Machine-learning estimates, not calculations

estimated hybrid DFT (HSE06) gives Sc replacing Ca neighboring a F vacancy (Sc(Ca)–V(F)) in α-CaF2 an E_bind ((Sc(Ca)–V(F))^{-} formed from Sc(Ca)^{0} + V(F)^{-}, positive means attraction) of 0.63 eV.